Machine-learning estimates, not calculations

crystal; theory; remark; work of interfacial separation per unit area [J m⁻²]
Ba(110) on LaInO3(010) (orthorhombic perovskite structure); estimated r2SCAN+rVV10; this method failed a lab check: a work of adhesion's change between two substrates; 3.02